Estimates, from a fitted model

# ML-estimated formation enthalpy [eV/at.]; ML-estimated melting point [kelvin]; ML-estimated volume per atom [Å³]
Pd2Pt is -0.02 1833 14.80
Cu2AsLiO5 is -1.40 1255 11.38
KNaHoErO4 is -3.11 2111 14.77
Te2CrSb is -0.26 1016 27.0
Na3Ce3Co4Cu2S14 is -1.22 1185 20.0
Ba3Mo0.75W0.25NbO8.5 is -2.97 1702 15.05
O5Pd2 is -0.26 1068 10.97
CeRh5 intermetallic is -0.35 1970 16.68
TbFe3B2 (terbium iron boride) is -0.38 1892 11.64
Cs2CrS0.08O3.92 is -2.11 1118 21.3
K2Ru3 is 0.33 1057 26.6
K7AsSe6 is -1.15 896 33.3
TaCu3 intermetallic (P63/mmc, no. 194) is 0.02 1457 13.21
erbium aluminate is -3.77 2190 10.07
FeIO (Pmmn, no. 59) is -1.05 1120 20.9
Ge3Pd is -0.22 820 17.63
ZrNb10 intermetallic is -0.03 2381 18.52
Ta2MnSi2Co4Ge is -0.48 1696 12.81
YbGa5.283Pt0.587 intermetallic (Pm-3m, no. 221) is -0.48 1027 18.28
Ga2C3N6 is -0.01 790 13.90
Hf0.01Zr0.99B1.2 (hafnium zirconium boride) is -0.91 2598 12.65
Si2Ni3O7 is -2.19 1899 9.78
silver hexafluorogermanate is -2.02 696 13.98
Cu12Sb4Se13 is -0.25 866 21.0